Machine-learning estimates, not calculations

With ML-estimated r2SCAN+rVV10, we obtain for CrO2(100) on a LiPb(10-11) substrate a work of separation of 2.35 J m-2.
Calculations on MgS(100) on a Sr2GeSe4(100) substrate with ML-estimated r2SCAN+rVV10 yield a work of separation of 0.37 J m-2.
Calculations on Pm-3m ZrIr3(111) on Im-3m Ta(110) with ML-estimated r2SCAN+rVV10 yield a work of separation of 5.51 J m-2.
With ML-estimated r2SCAN+rVV10, we obtain for PdGa(100) on a HfSiS(001) substrate a work of separation of 0.96 J m-2.
With ML-estimated r2SCAN+rVV10, we obtain for P6/mmm ThNi2(10-10) on Pm-3m NiAl(110) a work of separation of 3.83 J m-2.
Calculations on MgCu2(111) on a BaF2(111) substrate with ML-estimated r2SCAN+rVV10 (remark: this method failed a lab check: work of separation) yield a work of separation of 0.74 J m-2.
Calculations on TiTc(100) on a Ni3Sn4(001) substrate with ML-estimated r2SCAN+rVV10 yield a work of separation of 3.28 J m-2.
Calculations on ZrTe(10-10) on an In(001) substrate with ML-estimated r2SCAN+rVV10 yield a work of separation of 0.53 J m-2.
Calculations on ZrRu(100) on a ThN(100) substrate with ML-estimated r2SCAN+rVV10 yield a work of separation of 3.39 J m-2.
With ML-estimated r2SCAN+rVV10, we obtain for HoHg(100) on an Al(111) substrate a work of separation of 2.39 J m-2.
With ML-estimated r2SCAN+rVV10, we obtain for Ti(10-10) on an Y2BiO2(101) substrate a work of separation of 2.69 J m-2.
With ML-estimated r2SCAN+rVV10, we obtain for ZrTe5(010) on a LaBr3(10-10) substrate (remark: this method failed a lab check: work of separation) a work of separation of 0.21 J m-2.
With ML-estimated r2SCAN+rVV10, we obtain for Pnma HfSi(210) on Pm-3m TmIn3(100) a work of separation of 2.05 J m-2.
With ML-estimated r2SCAN+rVV10, we obtain for I4/mmm Sr4P2O(101) on Fm-3m NaBr(100) a work of separation of 0.45 J m-2.
With ML-estimated r2SCAN+rVV10, we obtain for Pt2Ge3(100) on a SrAg5(10-10) substrate a work of separation of 1.97 J m-2.
With ML-estimated r2SCAN+rVV10, we obtain for BaNb4O6(100) on a CuAl(001) substrate a work of separation of 2.35 J m-2.
With ML-estimated r2SCAN+rVV10, we obtain for ZnSe(110) on a K3P(0001) substrate a work of separation of 0.35 J m-2.
With ML-estimated r2SCAN+rVV10, we obtain for LaZn5(10-10) on a Fe3Al2Si4(001) substrate a work of separation of 2.89 J m-2.
With ML-estimated r2SCAN+rVV10, we obtain for P-6m2 NbN(10-11) on P63/mmc ScTe(10-10) a work of separation of 1.67 J m-2.
With ML-estimated r2SCAN+rVV10, we obtain for Ir(100) on a Nb5N6(10-10) substrate a work of separation of 5.04 J m-2.
With ML-estimated r2SCAN+rVV10, we obtain for CoPt(001) on a W5Si3(100) substrate a work of separation of 3.8 J m-2.
With ML-estimated r2SCAN+rVV10, we obtain for NbAs(001) on a Pd(111) substrate a work of separation of 5.11 J m-2.
Calculations on I-42d AgGaSe2(101) on Fdd2 Ba3P4(110) with ML-estimated r2SCAN+rVV10 yield a work of separation of 0.83 J m-2.
With ML-estimated r2SCAN+rVV10, we obtain for cubic CdSe(110) on a K2Se(110) substrate a work of separation of 0.57 J m-2.